Estimates, from a fitted model

Columns: ML-estimated thermal expansion coefficient [10⁻⁶/K]; ML-estimated total thermal conductivity [W m⁻¹ K⁻¹]
Fe$_7$SbAsO$_{12}$ | 9.9 3.20
Zr$_4$NbC$_5$ (zirconium niobium carbide) | 7.5 30.3
La-Y compound La$_{0.3}$Y$_{0.7}$ | 9.2 9.7
Be$_2$As (beryllium arsenide) | 13.0 24.8
Ta$_2$SiTe$_4$ | 10.9 1.72
Ba0.999Ca0.001CO3 | 22.4 2.14
SrTeSe$_4$ | 17.6 0.78
RuZrGe (ruthenium zirconium germanide) | 8.6 15.4
RbAlSiO4 | 11.8 2.46
Ru0.3Mn0.7 | 13.3 14.7
Zn3Cl0.1Tl0.9 | 28.3 27.5
NiPt$_3$O$_6$ (nickel platinum oxide) (Cmmm) | 7.2 10.5
Ca2Ta6ZnO20 | 5.8 2.30
CuSnO3 (R3c) | 8.1 6.9
Y-Be compound YBe$_{13}$ | 8.9 59
ScP$_2$H$_7$CS$_8$N | 20.2 1.59
Gd$_3$Nb$_4$PO$_{17}$ | 7.4 1.89
Cu$_{1.32}$Co$_{2.68}$Ta$_2$O$_9$ (copper cobalt tantalum oxide) | 8.8 2.58
Be$_3$TcCl$_{10}$ (beryllium technetium chloride) | 22.8 1.66
Mg2Os2O7 | 5.7 7.3
Mn$_6$Si$_2$O | 15.6 5.0
BaCu$_3$Ru$_{3.8}$Fe$_{0.2}$O$_{12}$ | 8.8 4.52
PdSi4 (Ccce) | 10.4 21.3
YBrO$_4$ | 23.4 2.20